Estimates for ideal, clean interfaces

Compound; Method; Remark; Work of separation [J/m²]
I4mm Pb2ZrTiO6(100) [perovskite (110)] covered by Fm-3m LiF(100); ML-estimated r2SCAN+rVV10; -; 0.62
P-3m1 Pr2O2S(01-11) covered by I4/mmm K2HgO2(001); ML-estimated r2SCAN+rVV10; -; 0.56
I222 Ag2BaSnS4(010) covered by R-3m Pt3Te4(0001); ML-estimated r2SCAN+rVV10; this method failed a lab check: work of separation; 0.34
P4/nmm LaCuOSe(100) covered by C2/m BaBiO3(010); ML-estimated r2SCAN+rVV10; -; 1.37
I4/mmm RbAgO(110) covered by Fm-3m La(100); ML-estimated r2SCAN+rVV10; this method failed a lab check: work of separation; 1.85
I41/amd ThCl4(101) on F-43m TiPtGe(110); ML-estimated r2SCAN+rVV10; -; 0.91
I4/mmm Th2N2Te(101) covered by P63/mmc NiAs(10-11); ML-estimated r2SCAN+rVV10; this method failed a lab check: work of separation; 1.49
Fm-3m Cs2ZrCl6(110) covered by P21/m TaSe3(001); ML-estimated r2SCAN+rVV10; this method failed a lab check: work of separation; 0.22
P4/mmm TiAl(101) on Pm-3m TiIr3(110); ML-estimated r2SCAN+rVV10; -; 5.13
P4/mmm CuAu(110) covered by P63/m Nb3Se4(10-10); ML-estimated r2SCAN+rVV10; -; 1.52
P63/mmc AuSn(0001) on Imm2 Cu2SnTe3(101); ML-estimated r2SCAN+rVV10; -; 1.22
P6/mmm YSi2(11-20) covered by P6/mmm NbAu2(11-20); ML-estimated r2SCAN+rVV10; -; 2.64
F-43m AlP(110) covered by Pnma CaSnO3(010); ML-estimated r2SCAN+rVV10; -; 2.02
Cmcm ZrSi2(001) covered by Fm-3m ZrB12(100); ML-estimated r2SCAN+rVV10; -; 2.82
P63/mmc Re(10-11) covered by R-3m Pt3Te4(0001); ML-estimated r2SCAN+rVV10; -; 2.26
I-42d CuInSe2(103) covered by Pm-3m LaB6(111); ML-estimated r2SCAN+rVV10; this method failed a lab check: work of separation; 0.98
C2/m As2Te3(100) covered by Pnma NdBO3(100); ML-estimated r2SCAN+rVV10; -; 0.32
RuAl(110)–ZrSi(111) (FeB structure) interface; ML-estimated r2SCAN+rVV10; this method has passed no lab check, and failed one on pairs that react; 3.59
P4/nmm HfSiS(001) on Fm-3m Th(100); ML-estimated r2SCAN+rVV10; -; 1.95
Cmcm HfGe2(010) covered by Pm-3n Cr3Si(110); ML-estimated r2SCAN+rVV10; -; 4.32
R-3m Ti8C5(0001) on Pm-3m LaB6(111); ML-estimated r2SCAN+rVV10; -; 3.96
Ia-3 Lu2O3(110) covered by Im-3m Fe(110); ML-estimated r2SCAN+rVV10; this method failed a lab check: work of separation; 1.26
F-43m InP(110) covered by I4/mmm Dy2O2Te(103); ML-estimated r2SCAN+rVV10; -; 0.73
Pbcn FeAl3Si2(001) covered by P4/mmm Ba2Nb5O9(001); ML-estimated r2SCAN+rVV10; -; 2.01